Machine-learning estimates, not calculations

| Compound | Space group | System | Method | Remark | Result |
|---|---|---|---|---|---|
| 4H-SiC | - | complex of copper at a carbon site and interstitial oxygen | ML-estimated HSE06 | shallow levels aren't counted | +2/+1 level, VBM-referenced 0.11 eV |
| ferroelectric orthorhombic HfO2 | - | B on the Hf site next to the O vacancy | ML-predicted HSE06 | - | pair binding energy for a Fermi level at the host's own trapped hole's level 0.86 eV |
| monoclinic ZrO2 | P21/c | rhenium on the zirconium site paired with a tantalum atom occupying a zirconium site | ML-HSE06 | - | pair binding energy (Re_Zr(+3) + Ta_Zr(+1) → Re_Zr–Ta_Zr(+4)) -0.34 eV |